- tetragonal Sr2IrC (I-42d): ML-r2SCAN meta-GGA largest spin magnetic moment in an atom-centered sphere 0.10 μB
- Mg14Ag2Sb4OsO7 (I-42m): ML-r²SCAN+rVV10 largest spin magnetic moment in an atom-centered sphere 0.49 μB